zirconium niobium phosphide (Zr3NbP4) (Pm-3m, #221), (100)-oriented surface by ML-r²SCAN => ΔE_H* (r2SCAN) 0.18 eV
YAlO3(001) (orthorhombic perovskite type) with a Fe(110) overlayer by ML-r²SCAN+rVV10 with HSE06 band edges => n-type barrier height 3.18 eV
Cs6Ba3H6N8O29 (P1, #1) by ML-r²SCAN => electron effective mass m* 17.0 m₀
yttrium indium gallium phosphide (Y6In6Ga3P13) (P-43m, #215) by ML-r²SCAN+rVV10 => formation energy from the elements -0.83 eV per atom
CoAlBO4 (Pnma) by ML-r²SCAN+U => estimated band gap 3.53 eV
rubidium cadmium phosphide (RbCdP) (P4/nmm, #129), at a temperature of 300 K by ML-r²SCAN+rVV10 => lattice thermal conductivity without isotope scattering 2.35 W/m-K
amorphous gallium-silicon-tellurium-selenium (7 at.% Ga, 7 at.% Si, 70 at.% Te and 16 at.% Se) by ML-r²SCAN+D3 (remark: a learned potential made the glass) => ΔE_f -0.04 eV per atom
ZnSnP2 (Pna21), (010) surface by ML-r²SCAN => ionization energy 5.36 eV